P63/mmc Ti2AlN(10-10) on Fm-3m Na2Te(111) / ML-r²SCAN+rVV10 with HSE06 band edges (remark: this method failed a lab check) / Schottky barrier Φ_n 0.47 eV
cubic GaSb(100) with a CrB-type NiB(010) overlayer / ML-r²SCAN+rVV10 with HSE06 band edges (remark: this method failed a lab check) / Schottky barrier Φ_n 0.64 eV
rhombohedral GaBO₃(101̄1) with a tetragonal Zr₃Te(100) overlayer / ML-r²SCAN+rVV10 with HSE06 band edges (remark: this method failed a lab check) / Schottky barrier Φ_n 1.28 eV
cubic GaSb(110) with a hexagonal Sc₅Si₃(101̄0) overlayer, fit 2 / ML-r²SCAN+rVV10 with HSE06 band edges (remark: this method failed a lab check) / Schottky barrier Φ_n 0.48 eV
P63/mmc Cr2AlC(0001) on I41/amd Mg2NF(001) / ML-r²SCAN+rVV10 with HSE06 band edges (remark: this method failed a lab check) / Schottky barrier Φ_n 1.23 eV
cubic Y₂O₃(110) with a fcc Cu(111) overlayer, fit 2 / ML-r²SCAN+rVV10 with HSE06 band edges (remark: this method failed a lab check) / Schottky barrier Φ_n 2.29 eV
monoclinic Y₂Si₂O₇(110) with a CrSi2-type NbGe₂(101̄0) overlayer / ML-r²SCAN+rVV10 with HSE06 band edges (remark: this method failed a lab check) / Schottky barrier Φ_n 1.98 eV
B3 AlSb(110) with a monoclinic Co₂Al₉(101) overlayer / ML-r²SCAN+rVV10 with HSE06 band edges (remark: this method failed a lab check) / Schottky barrier Φ_n 0.97 eV
α-CaF₂(110) with a tetragonal FeNi(100) overlayer / ML-r²SCAN+rVV10 with HSE06 band edges (remark: this method failed a lab check) / Schottky barrier Φ_n 2.94 eV
cubic BeSe(110) with a hexagonal V₂AlC(0001) overlayer / ML-r²SCAN+rVV10 with HSE06 band edges (remark: this method failed a lab check) / Schottky barrier Φ_n 0.99 eV
Fm-3m TiN(100) on P63mc SrTe(11-20) / ML-r²SCAN+rVV10 with HSE06 band edges (remark: this method failed a lab check) / Schottky barrier Φ_n 0.79 eV
hexagonal BN(0001) with a body-centered cubic Mo(110) overlayer / ML-r²SCAN+rVV10 with HSE06 band edges (remark: this method failed a lab check) / Schottky barrier Φ_n 2.24 eV
Pnma NiSi(111) on P-43m Cu3VS4(110) / ML-r²SCAN+rVV10 with HSE06 band edges (remark: this method failed a lab check) / Schottky barrier Φ_n 0.80 eV
I4/mcm Mo5Si3(110) on Fd-3m Ge(110) / ML-r²SCAN+rVV10 with HSE06 band edges (remark: this method failed a lab check) / Schottky barrier Φ_n 0.61 eV
trigonal HfSe₂(0001) with an A15 Cr₃Si(111) overlayer / ML-r²SCAN+rVV10 with HSE06 band edges (remark: this method failed a lab check) / Schottky barrier Φ_n 0.21 eV
tetragonal La₂O₂Te(103) with a tetragonal Sn(101) overlayer / ML-r²SCAN+rVV10 with HSE06 band edges (remark: this method failed a lab check) / Schottky barrier Φ_n 1.54 eV
cubic CeO₂(110) with a rhombohedral Bi(0001) overlayer / ML-r²SCAN+rVV10 with HSE06 band edges (remark: this method failed a lab check) / Schottky barrier Φ_n 1.14 eV
cubic Si(111) with a rock-salt NbN(100) overlayer / ML-r²SCAN+rVV10 with HSE06 band edges (remark: this method failed a lab check) / Schottky barrier Φ_n 0.76 eV
wurtzite-kesterite Ag₂ZnSiS₄(010) with a rhombohedral Bi₄Se₃(0001) overlayer / ML-r²SCAN+rVV10 with HSE06 band edges (remark: this method failed a lab check) / Schottky barrier Φ_n 1.26 eV
Pm-3m LaPd3(110) on Cmce Ta3I7(001) / ML-r²SCAN+rVV10 with HSE06 band edges (remark: this method failed a lab check) / Schottky barrier Φ_n 0.53 eV
M-fergusonite PrNbO₄(221̄) with a monoclinic Cu₆Sn₅(100) overlayer / ML-r²SCAN+rVV10 with HSE06 band edges (remark: this method failed a lab check; 4f levels left out) / Schottky barrier Φ_n 1.36 eV
cubic CaS(100) with a tetragonal Ir₃Si(101) overlayer / ML-r²SCAN+rVV10 with HSE06 band edges (remark: this method failed a lab check) / Schottky barrier Φ_n 1.13 eV
trigonal CaMg₂As₂(0001) with a hexagonal Ti₂InN(0001) overlayer / ML-r²SCAN+rVV10 with HSE06 band edges (remark: this method failed a lab check) / Schottky barrier Φ_n 0.29 eV
rhombohedral RbHoSe₂(101̄4) with a cubic FeRh(100) overlayer, fit 2 / ML-r²SCAN+rVV10 with HSE06 band edges (remark: this method failed a lab check; 4f levels left out) / Schottky barrier Φ_n 0.73 eV
rhombohedral RbLaO₂(101̄4) with a tetragonal Sn(100) overlayer / ML-r²SCAN+rVV10 with HSE06 band edges (remark: this method failed a lab check) / Schottky barrier Φ_n 2.08 eV
rhombohedral Sr₂NBr(101̄4) with a hexagonal BaAg₅(0001) overlayer / ML-r²SCAN+rVV10 with HSE06 band edges (remark: this method failed a lab check) / Schottky barrier Φ_n 1.41 eV
rhombohedral InSe(0001) with a cubic Laves phase NdMg₂(111) overlayer / ML-r²SCAN+rVV10 with HSE06 band edges (remark: this method failed a lab check; 4f levels left out) / Schottky barrier Φ_n 0.67 eV
Im-3m Ta(100) on I4/mmm Ca4Bi2O(001) / ML-r²SCAN+rVV10 with HSE06 band edges (remark: this method failed a lab check) / Schottky barrier Φ_n 0.12 eV
cubic GeTe(100) with a cubic ZrN(100) overlayer / ML-r²SCAN+rVV10 with HSE06 band edges (remark: this method failed a lab check) / Schottky barrier Φ_n 0.03 eV
α-Li₂O(111) with a H-phase Ti₂AlN(0001) overlayer / ML-r²SCAN+rVV10 with HSE06 band edges (remark: this method failed a lab check) / Schottky barrier Φ_n 4.02 eV
P4/mmm FePt(101) on Pnma SrCaSn(001) / ML-r²SCAN+rVV10 with HSE06 band edges (remark: this method failed a lab check) / Schottky barrier Φ_n 0.44 eV
pyrochlore Lu₂Sn₂O₇(110) with a H-phase Ti₂AlN(0001) overlayer / ML-r²SCAN+rVV10 with HSE06 band edges (remark: this method failed a lab check) / Schottky barrier Φ_n 0.71 eV